| Crystal | Symmetry | System | Method | Energy to exchange two nearby atoms [eV] |
|---|---|---|---|---|
| Sr₄Zr₃O₁₀ | I4/mmm | single Sr ↔ Zr site swap, charge: 0 | ML-r²SCAN | 3.2 |
| MoPdSi | Pnma | single Si ↔ Pd site swap, charge: 0 | ML-r²SCAN | 1.8 |
| Zr₄AgB₃ | P6₃/mmc | single Ag ↔ Zr site swap, charge: 0 | ML-r²SCAN | 2.1 |
| CaSb₃ | C2/m | single Ca ↔ Sb site swap, charge: 0 | ML-r2SCAN+rVV10 | 1.5 |
| lithium vanadium disulfide (LiVS₂) | Cmc2₁ | single V ↔ Li site swap, charge: 0 | ML-r²SCAN | 1.5 |
| Ba3Mg2Pd6Au2 | Pm | Ba and Pd on each other's sites, charge: 0 | ML-r²SCAN | 2.7 |
| Hf₉S₂ | I4₁/amd | single S ↔ Hf site swap, charge: 0 | ML-r²SCAN | 2.7 |
| Hf₅Tl₂Te₂ | I4/mmm | single Te ↔ Tl site swap, charge: 0 | ML-r²SCAN | 1.0 |
| Zr₂Nb₂B₃C | Pmma | single Zr ↔ Nb site swap, charge: 0 | ML-r²SCAN | 0.2 |
| La₃MoAs₅ | P4bm | single As ↔ Mo site swap, charge: 0 | ML-r²SCAN | 2.8 |
| UNi₂As₂ | P4/nmm | single As ↔ Ni site swap, charge: 0 | ML-r²SCAN | 2.2 |
| YMn₂Si₂ | I4/mmm | single Mn ↔ Si site swap, charge: 0 | ML-r²SCAN | 2.6 |
| CaSc₂S₄ | Pnma | single Ca ↔ Sc site swap, charge: 0 | ML-r2SCAN+rVV10 | 1.2 |
| Zr₃In₂Ga₃ | P6₃/mcm | single In ↔ Zr site swap, charge: 0 | ML-r²SCAN | 1.8 |
| Ba4RhBi | C2/c | Ba and Rh on each other's sites, charge: 0 | ML-r²SCAN | 2.9 |
| scandium chromite (ScCrO₃) | R-3 | single Cr ↔ Sc site swap, charge: 0 | ML-r2SCAN+U | 1.3 |
| CoPd₃ | Pm-3m | single Co ↔ Pd site swap, charge: 0 | ML-r²SCAN | 0.3 |
| Fe₂Co₁₅Cu₄ | Cm | single Fe ↔ Co site swap, charge: 0 | ML-r²SCAN | -0.2 |
| Sr₄Sn₂BiAsO₁₂ | C2/c | single Bi ↔ Sr site swap, charge: 0 | ML-r²SCAN | 1.0 |
| Dy₂Sc₄Te₂₃ | P2₁/m | single Dy ↔ Te site swap, charge: 0 | ML-r²SCAN | 1.3 |
| CaMn₂Sb₂ | P-3m1 | single Ca ↔ Mn site swap, charge: 0 | ML-r²SCAN | 2.0 |
| silver aluminium selenide (AgAlSe₂) | I-42d | single Al ↔ Ag site swap, charge: 0 | ML-r²SCAN | 1.6 |
| Ni9GeAs2 | P4/mmm | Ge and As on each other's sites, charge: 0 | ML-r²SCAN | 0.0 |
| copper barium tin sulfide (BaCu₂SnS₄) | Ama2 | single Ba ↔ Sn site swap, charge: 0 | ML-r2SCAN+rVV10 | 3.9 |
| Tl4Sb3P | P-43m | Sb and Tl on each other's sites, charge: 0 | ML-r2SCAN+rVV10 | 0.5 |
| Y3RhIn5 | P-62m | In and Rh on each other's sites, charge: 0 | ML-r²SCAN | 0.9 |
| cobalt diphosphide (CoP₂) | Pnnm | single P ↔ Co site swap, charge: 0 | ML-r²SCAN | 4.3 |
| LaTiIn | P4/nmm | single La ↔ Ti site swap, charge: 0 | ML-r²SCAN | 1.6 |
| ZrNi₅ | P6/mmm | single Ni ↔ Zr site swap, charge: 0 | ML-r²SCAN | 3.0 |
| Zr₂InC | P6₃/mmc | single Zr ↔ In site swap, charge: 0 | ML-r²SCAN | 4.4 |
| Ta₂InN | P6₃/mmc | single In ↔ Ta site swap, charge: 0 | ML-r²SCAN | 3.0 |
| Ti₁₀FeSi₉C₂ | P4/mmm | single Si ↔ Ti site swap, charge: 0 | ML-r²SCAN | 2.6 |